Estimated by a model fitted to DFT

At the estimated DFT-HSE06 level, Si on Al's site next to interstitial Li in theta-Al2O3 [C2/m] shows a complex binding energy for (Si_Al–Li_i)^{0} formed from Si_Al^{-} + Li_i^{+} (isolated defects minus complex) of 1.41 eV.
At the surrogate DFT-HSE06 level, an oxygen vacancy paired with interstitial cobalt in bixbyite indium oxide shows a complex binding energy for (V_O–Co_i)^{2+} formed from V_O^{+} + Co_i^{+} (isolated defects minus complex) of -0.04 eV.
According to ML-estimated DFT-HSE06, interstitial beryllium paired with interstitial beryllium in germanium has a complex binding energy for (Be_i–Be_i)^{2+} formed from Be_i^{0} + Be_i^{2+} (isolated defects minus complex) of 1.17 eV.
According to ML-predicted DFT-HSE06, N on Si's site next to Sn on Si's site in zinc-blende SiGe [F-43m] (an ordered alloy) has a complex binding energy for (N_Si–Sn_Si)^{0} formed from N_Si^{0} + Sn_Si^{0} (isolated defects minus complex) of 0.23 eV.